Approximate values from a learned model for materials that may not exist (not first-principles results)

TaB in contact with ZnSe(110)
functional: ML-r²SCAN with HSE06 band edges
remark: this method failed a lab check
Schottky barrier to the conduction band: 0.70 eV

Zr6Ni17Ge7 [I4mm]
functional: ML-r2SCAN
formation energy from the elements: -0.55 eV/atom

(0001) RbSn8I surface [R3m]
functional: ML-r²SCAN+rVV10
surface formation energy: 0.33 J/m²

Y2GeO5 [C2/m], Y and Ge on each other's sites, charge: 0
functional: ML-r2SCAN
formation energy of a close antisite pair: 3.40 eV

MoN on Si(111)
functional: ML-r2SCAN
interface energy E_int: -3.13 J/m²

LaIr2 in contact with AlP(110)
functional: ML-r2SCAN
interface energy E_int: 0.44 J/m²

(1 1 0) Y4TlSe2 surface [Cmcm]
functional: ML-r²SCAN+rVV10
surface formation energy: 1.12 J/m²

amorphous Ti75Sr17W8 oxide
functional: ML-r²SCAN+rVV10
remark: a learned potential made the glass
formation energy relative to the pure elements: -3.25 eV/atom

YSbSe3 [P21/m], Zr-on-Y substitution, in the growth that favours it most
functional: ML-r²SCAN+rVV10 with HSE06 band edges
remark: further charges may be stable
defect formation energy E^f for a mid-gap Fermi level: 0.46 eV

Cs2MgPb2O6 [C2/m]
functional: ML-DD-r²SCANH with spin-orbit coupling
estimated Eg: 3.53 eV

ZrPd3 in contact with CdS(10-10)
functional: ML-r²SCAN with HSE06 band edges
remark: this method failed a lab check
Schottky barrier to the conduction band: 0.18 eV

IrSi in contact with 6H-SiC(000-1)
functional: ML-r2SCAN
interface energy E_int: 1.60 J/m²